Machine-learning estimates, not calculations

Q: What does ML-predicted r2SCAN+rVV10 give for Pd(111) bonded to fluorite-type CaF2(111) (remark: this method failed a lab check: a work of adhesion's change between two substrates)?
A: The interfacial cleavage energy is 0.6 J/m^2.

Q: What does ML-predicted r2SCAN+rVV10 give for cubic BAs(111)A/rhombohedral MgAl2Se4(0001)?
A: The work of separation (WoS) is 0.3 J/m^2.

Q: What does ML-predicted r2SCAN+rVV10 give for tetragonal BaS3(100)/monoclinic Y2GeO5(10-1)?
A: The work of separation (WoS) is 0.6 J/m^2.

Task: estimate the ML-predicted r2SCAN+rVV10 result for cubic RuAl(110)/cubic TiN(100).
Answer: work of separation (WoS) 2.8 J/m^2

Task: estimate the ML-predicted r2SCAN+rVV10 result for tetragonal Mo5Si3(101)/orthorhombic CaCl2(010) (remark: this method failed a lab check: work of separation).
Answer: work of separation (WoS) 0.9 J/m^2

Task: estimate the ML-predicted r2SCAN+rVV10 result for L10 NbIr(110)/cubic MgAu(110).
Answer: work of separation (WoS) 3 J/m^2

Task: estimate the ML-predicted r2SCAN+rVV10 result for cubic K2PdCl6(110)/cubic GaP(110).
Answer: work of separation (WoS) 0.7 J/m^2

Task: estimate the ML-predicted r2SCAN+rVV10 result for cubic Nb3Sn(100)/scheelite-type SrZnF4(001) (remark: this method failed a lab check: work of separation).
Answer: work of separation (WoS) 1.3 J/m^2

Task: estimate the ML-predicted r2SCAN+rVV10 result for I-43d Th3P4(110) on Pnma ThSe2(101).
Answer: work of separation (WoS) 1.3 J/m^2

Task: estimate the ML-predicted r2SCAN+rVV10 result for I41/amd Mg2NF(001) on I4/m Ba2CaWO6(110).
Answer: work of separation (WoS) 2.3 J/m^2

Task: estimate the ML-predicted r2SCAN+rVV10 result for cubic BaF2(110)/orthorhombic BaNb2O6(010).
Answer: work of separation (WoS) 0.5 J/m^2

Q: What does ML-predicted r2SCAN+rVV10 give for orthorhombic NiSi(001)/hexagonal LaCu2(10-11)?
A: The work of separation (WoS) is 3 J/m^2.

Q: What does ML-predicted r2SCAN+rVV10 give for bcc Mo(111)/trigonal Ti3O(0001)?
A: The work of separation (WoS) is 4.7 J/m^2.

Task: estimate the ML-predicted r2SCAN+rVV10 result for MAX-phase Ti2AlN(0001)/cubic Fe(110).
Answer: work of separation (WoS) 5.3 J/m^2

Task: estimate the ML-predicted r2SCAN+rVV10 result for Ca(111) bonded to rutile-type SnO2(101) (remark: this method failed a lab check: a work of adhesion's change between two substrates).
Answer: interfacial cleavage energy 4.1 J/m^2

Q: What does ML-predicted r2SCAN+rVV10 give for Pm-3m RuAl(100) on I4/m CsAgO(110) (remark: this method failed a lab check: work of separation)?
A: The work of separation (WoS) is 1.3 J/m^2.